Sc2VSb4Te11 (P-1), interstitial Sb, in the growth that favours it most by ML-r2SCAN+rVV10 with HSE06 band edges (remark: further charges may be stable) => formation energy with Fermi level in mid gap 1.56 eV
amorphous Ge66Sr34 oxynitride with 14% N by ML-DFT-r2SCAN (remark: a learned potential made the glass) => formation energy -2.22 eV/atom